Machine-learning estimates, not calculations

We ran surrogate HSE06 on the nearest-neighbour pair of interstitial Cr and interstitial Cu in α-quartz SiO2 and found that its complex binding energy, Cr_i(0) + Cu_i(0) → Cr_i–Cu_i(0) is 1.91 eV. We ran estimated HSE06 on interstitial Ta, q = +4 in ZrO2 (monoclinic) and found that its rate-limiting migration barrier is 2.3 eV. We ran ML-predicted HSE06 on Lu substituting for Hf paired with a single Re atom replacing Hf at nearest-neighbour distance in polar orthorhombic HfO2 and found that its fixed-charge binding energy for Lu_Hf(-1) + Re_Hf(-4) → Lu_Hf–Re_Hf(-5) is -0.43 eV. When Ge in interstitial configuration carrying total charge +4 in zinc-blende GaAs is calculated with ML-estimated r2SCAN, the migration barrier is 1.64 eV. When Mo on the Ga sublattice in the first coordination shell of Mo at a site normally held by Ga in β-Ga2O3 in C2/m is calculated with estimated HSE06, the pair binding energy (Mo_Ga(+1) + Mo_Ga(+1) → Mo_Ga–Mo_Ga(+2)) is -0.3 eV. When the Nb-on-Ga substitution and an extra H atom between lattice sites on neighbouring sites in wurtzite GaN is calculated with estimated HSE06, the binding energy (positive if they attract) (Nb_Ga(+1) + H_i(-1) → Nb_Ga–H_i(0)) is 1.46 eV. We ran estimated HSE06 on the Cd-on-Zn substitution paired with one Co atom in an interstitial position at nearest-neighbour distance in wurtzite ZnO and found that its binding energy (positive if they attract) (Cd_Zn(+1) + Co_i(+2) → Cd_Zn–Co_i(+3)) is -0.11 eV. When the nearest-neighbour pair of Ga on the Hf sublattice and Br occupying one O site in HfZrO4 in Pc (an ordered alloy) is calculated with ML-predicted HSE06 (remark: shallow levels aren't counted), the thermodynamic charge transition level (+4/+2) from the valence band is 0.63 eV. We ran estimated HSE06 on the N_Si-Pd_C complex in 3C-SiC (remark: shallow levels aren't counted) and found that its transition level above valence band (0/-1) is 1.48 eV. When In on Ge's site next to interstitial N in diamond-cubic Ge in Fd-3m is calculated with surrogate HSE06, the reaction energy gain for In_Ge(-1) + N_i(0) → In_Ge–N_i(-1) is 0.36 eV. We ran ML-predicted HSE06 on a Li_i interstitial beside a V_P vacancy in zinc-blende InP (remark: shallow levels aren't counted) and found that its +2/0 level below the conduction band minimum is 0.56 eV. When Fe on the Al sublattice and Fe substituting for Al side by side in wurtzite AlN is calculated with ML-estimated HSE06, the charge-neutral pair binding energy is 0.2 eV.